Estimates only: a machine-learned model predicted what each named method would give, and no value below is a calculation or measurement. Some random noise has been added.

When the Mo_i defect attached to the dopant-decorated vacancy Sn2V in diamond-cubic germanium is treated with estimated HSE, the attachment energy (one extra neutral interstitial joining a neutral cluster, positive if bound) is about 1.9 eV.
For the Zr_B–S_i center in cubic boron monoarsenide, estimated HSE gives the E_bind for neutral pair from neutral constituents (positive means attraction) as about 3.45 eV.
With estimated r²SCAN+rVV10, the separation energy per unit area (after relaxation, impurity kept on the side that minimizes the energy) for the Co (0001)/Al-terminated LiAlO2 (101) stack with 7.2e14 atoms/cm² of N between the layers (remark: this method failed a lab check: a work of adhesion's change between two substrates) is 1.2 J m⁻².
Property: dopant segregation energy (best interface site relative to the semiconductor interior, negative if the interface is preferred); system: the H interstitial at the buried interface of Zn-covered Si (111) (remark: an idealized interface); estimated r²SCAN value: -1.0 eV.
The estimated HSE value of the complex binding energy (neutral defects, positive means attraction) for the (V_S–Agᵢ) defect complex in molybdenite (moly disulfide) (P6₃/mmc) is 2.38 eV.
The estimated r²SCAN value of the segregation energy (minimum dopant energy over interface sites minus its energy within the semiconductor) for one F atom in an interstitial position at the boundary between Si (111) and a film of NbGe2 (remark: an idealized interface) is about -1.4 eV.
In the estimated r²SCAN description of a single Pd interstitial at the buried interface of amorphous Ta0.8B0.2O2.3-covered Si3Ge (001) (remark: an idealized interface; a learned potential made the glass), the interfacial segregation energy is -0.17 eV.
For reference, the estimated r²SCAN relaxed separation energy per unit area for the Au (111)/SrF2 (111) stack with B at 10.9 atoms per nm² between the layers (remark: not checked against measurements) is about 0.4 J m⁻².
The predicted relaxed separation energy per unit area for the Ag (111)/TeO2 (101) junction incorporating Ti at 1/3 monolayer coverage (remark: this method failed a lab check: a work of adhesion's change between two substrates), using estimated r²SCAN+rVV10, is 0.4 J m⁻².
